{"compound": "As1 O4 Sb1", "space_group": "I4₁md, #109", "system": "(100) slab, from the bulk band edges", "method": "ML-HSE06", "ionization energy [eV]": 6.44}
{"compound": "Ni1 P2 S6 Zn1", "space_group": "Cc, #9", "system": "(010) slab, from the bulk band edges", "method": "ML-HSE06", "ionization energy [eV]": 6.99}
{"compound": "Li4RuIrO6", "space_group": "C2", "system": "(001) surface, from the bulk band edges", "method": "ML-HSE06", "ionization energy [eV]": 3.83}
{"compound": "BiVO4", "space_group": "P2/c", "system": "(010) surface, from the bulk band edges", "method": "ML-HSE06", "ionization energy [eV]": 7.72}
{"compound": "Hf1 O6 Pb2", "space_group": "P4₂/mnm, #136", "system": "(100) slab, from the bulk band edges", "method": "ML-r2SCAN", "ionization energy [eV]": 7.90}
{"compound": "Al1 Bi1 O4", "space_group": "I4₁md, #109", "system": "(100) slab, from the bulk band edges", "method": "ML-r2SCAN", "ionization energy [eV]": 7.69}
{"compound": "ZnV2O6", "space_group": "C2/c", "system": "(11-1) surface, from the bulk band edges", "method": "ML-r2SCAN+U", "ionization energy [eV]": 8.88}
{"compound": "magnesium telluride", "space_group": "P6₃mc, #186", "system": "(11-20) slab, from the bulk band edges", "method": "ML-r2SCAN+rVV10", "ionization energy [eV]": 6.17}
{"compound": "HgGeN2", "space_group": "P21/c", "system": "(001) surface, from the bulk band edges", "method": "ML-r2SCAN+rVV10", "ionization energy [eV]": 5.62}
{"compound": "In1 O9 Ti3 V1", "space_group": "P4/mmm, #123", "system": "(110) slab, from the bulk band edges", "method": "ML-HSE06", "ionization energy [eV]": 6.61}
{"compound": "lanthanum tantalate", "space_group": "P2₁/c, #14", "system": "(100) slab, from the bulk band edges", "method": "ML-r2SCAN", "ionization energy [eV]": 6.22}
{"compound": "SbLaAuSe3", "space_group": "Pnma", "system": "(001) surface, from the bulk band edges", "method": "ML-r2SCAN+rVV10", "ionization energy [eV]": 5.19}
{"compound": "Be3P2", "space_group": "P-421m", "system": "(110) surface, from the bulk band edges", "method": "ML-r2SCAN", "ionization energy [eV]": 5.04}
{"compound": "F6 In1 Ni1", "space_group": "R-3, #148", "system": "(02-21) slab, from the bulk band edges", "method": "ML-HSE06", "ionization energy [eV]": 11.01}
{"compound": "AuPSe4", "space_group": "P-1", "system": "(101) surface, from the bulk band edges", "method": "ML-r2SCAN+rVV10", "ionization energy [eV]": 5.63}
{"compound": "zirconium(IV) nitride", "space_group": "I-43d, #220", "system": "(110) slab, from the bulk band edges", "method": "ML-HSE06", "ionization energy [eV]": 3.34}
{"compound": "La3 O6 Sc1", "space_group": "Cmc2₁, #36", "system": "(010) slab, from the bulk band edges", "method": "ML-r2SCAN", "ionization energy [eV]": 5.69}
{"compound": "AcInO3", "space_group": "P-31m", "system": "(0001) surface, from the bulk band edges", "method": "ML-HSE06", "ionization energy [eV]": 5.72}
{"compound": "gallium antimonate", "space_group": "C2/m, #12", "system": "(001) slab, from the bulk band edges", "method": "ML-r2SCAN", "ionization energy [eV]": 8.07}
{"compound": "Rb2AgErCl6", "space_group": "Fm-3m", "system": "(110) surface, from the bulk band edges", "method": "ML-r2SCAN+rVV10", "remark": "4f levels left out", "ionization energy [eV]": 6.86}
{"compound": "barium stannate", "space_group": "P2₁/c, #14", "system": "(012) slab, from the bulk band edges", "method": "ML-r2SCAN", "ionization energy [eV]": 5.81}
{"compound": "MgO2", "space_group": "Pnnm", "system": "(001) surface, from the bulk band edges", "method": "ML-HSE06", "ionization energy [eV]": 7.19}
{"compound": "magnesium tungstate", "space_group": "P2/c, #13", "system": "(010) slab, from the bulk band edges", "method": "ML-HSE06", "ionization energy [eV]": 7.98}
{"compound": "O22 Re2 W5", "space_group": "P-1, #2", "system": "(11-1) slab, from the bulk band edges", "method": "ML-HSE06", "ionization energy [eV]": 9.53}
{"compound": "La2 Se5 Sr1 V1", "space_group": "Cc, #9", "system": "(010) slab, from the bulk band edges", "method": "ML-HSE06", "ionization energy [eV]": 5.03}
{"compound": "Cr1 O24 Sb3 V6", "space_group": "R3, #146", "system": "(0001) slab, from the bulk band edges", "method": "ML-HSE06", "ionization energy [eV]": 9.39}
{"compound": "Cs₂Sn(SeO₄)₂·6H₂O", "space_group": "P2₁/c, #14", "system": "(10-2) slab, from the bulk band edges", "method": "ML-HSE06", "ionization energy [eV]": 7.86}
{"compound": "SnTe2S6", "space_group": "C2/c", "system": "(001) surface, from the bulk band edges", "method": "ML-HSE06", "ionization energy [eV]": 6.07}
{"compound": "Cu4 Hf1 S4", "space_group": "P2₁/c, #14", "system": "(010) slab, from the bulk band edges", "method": "ML-HSE06", "ionization energy [eV]": 5.96}
{"compound": "ordered Ag₃AuSe₁.₅S₀.₅", "space_group": "C2, #5", "system": "(031) slab, from the bulk band edges", "method": "ML-r2SCAN", "ionization energy [eV]": 5.55}
{"compound": "Al2 H6 K2 O7", "space_group": "Aea2, #41", "system": "(100) slab, from the bulk band edges", "method": "ML-HSE06", "ionization energy [eV]": 6.52}
{"compound": "rubidium tetrachloroplatinate", "space_group": "P4/mmm, #123", "system": "(100) slab, from the bulk band edges", "method": "ML-r2SCAN+rVV10", "ionization energy [eV]": 4.34}